Machine-learning estimates, not calculations

crystal; functional; remark; work of separation [J/m²]
LaNi2(111) [Fd-3m]/Al4C3(0001) [R-3m] interface; estimated r2SCAN+rVV10; this method failed a lab check: work of separation; 1.68
P-3m1 Ni2In3(10-10) on Fm-3m SrF2(110); estimated r2SCAN+rVV10; this method failed a lab check: work of separation; 0.43